{"compound": "BaGa4Pt5", "space_group": "P4/mmm", "method": "ML-r2SCAN", "absorption of a small sphere in water (400 to 700 nm) [μm²/μm³]": 22}